ML estimates for known or invented materials (not calculations)

* PbBrF (space group P4/nmm): ML-hybrid DFT (HSE06) predicted band gap 3.8 eV
* In15GaN16 (space group P3m1): ML-hybrid DFT (HSE06) predicted band gap 0.7 eV
* In2O5W (space group P-1): ML-hybrid DFT (HSE06) predicted band gap 2.1 eV
* C21Li16Lu2O (space group Cc): ML-hybrid DFT (HSE06) predicted band gap 2.3 eV
* BaF4O4SSr2 (space group Pmma): ML-hybrid DFT (HSE06) predicted band gap 7.4 eV
* As2Ge18H26O14S2 (space group P-1): ML-hybrid DFT (HSE06) predicted band gap 3.6 eV
* Au3Co4O12Y (space group R-3m): ML-hybrid DFT (HSE06) predicted band gap 2.8 eV
* KNi2Se3 (space group R-3m): ML-hybrid DFT (HSE06) predicted band gap 1.2 eV
* Tl2TiBrCl5 (space group I4mm): ML-hybrid DFT (HSE06) predicted band gap 2.7 eV
* MnVF2 (space group P1): ML-hybrid DFT (HSE06) predicted band gap 1.8 eV
* Mg2STe (space group P31m): ML-hybrid DFT (HSE06) predicted band gap 2.6 eV
* Cs3Sm7O12 (space group Pmn21): ML-HSEsol (remark: 4f levels left out) predicted band gap 4.5 eV
* Al32S31Sb2Te15 (space group Pmm2): ML-HSEsol predicted band gap 1.7 eV
* InSiTe3 (space group P-31m): ML-DD-RSH-CAM with spin-orbit coupling predicted band gap 0.9 eV
* CsNiCl6 (space group R-3m): ML-hybrid DFT (HSE06) predicted band gap 0.0 eV
* Y2Ni2O5 (space group Pm): ML-hybrid DFT (HSE06) predicted band gap 3.4 eV
* C7H14ClNO2 (space group P21/m): ML-hybrid DFT (HSE06) predicted band gap 6.6 eV
* CoGe2O7 (space group P21): ML-hybrid DFT (HSE06) predicted band gap 2.0 eV
* AgLaSTe (space group C2): ML-G0W0 with spin-orbit coupling predicted band gap 1.7 eV
* C17H12INO5 (space group P-1): ML-hybrid DFT (HSE06) predicted band gap 3.2 eV
* BeNd2O4 (space group Pna21): ML-hybrid DFT (HSE06) (remark: 4f levels left out) predicted band gap 5.5 eV
* AlF7Sc (space group P21/c): ML-hybrid DFT (HSE06) predicted band gap 3.7 eV
* CaLi2PbS4 (space group I-42m): ML-hybrid DFT (HSE06) predicted band gap 2.6 eV
* Ba2Be7N8Sr2Zn (space group P4/nbm): ML-hybrid DFT (HSE06) predicted band gap 2.4 eV
* Ba2KNb2O12RbZr2 (space group P-4m2): ML-hybrid DFT (HSE06) predicted band gap 3.6 eV
* Cs3GaO4Rb8 (space group I41/amd): ML-hybrid DFT (HSE06) predicted band gap 0.0 eV
* Pb3Sc4O12 (space group P-1): ML-hybrid DFT (HSE06) predicted band gap 2.7 eV
* Pb(IPt3)2·H2Pt (space group P-1): ML-DD-r²SCANH with spin-orbit coupling predicted band gap 0.8 eV
* RuRhBr2Cl2F2 (space group C2/m): ML-hybrid DFT (HSE06) predicted band gap 1.8 eV
* Al2Ge3O9 (space group P321): ML-hybrid DFT (HSE06) predicted band gap 5.5 eV
* GeInP (space group Imm2): ML-hybrid DFT (HSE06) predicted band gap 1.0 eV
* Ba2GdO6Tl (space group Fm-3m): ML-hybrid DFT (HSE06) predicted band gap 2.6 eV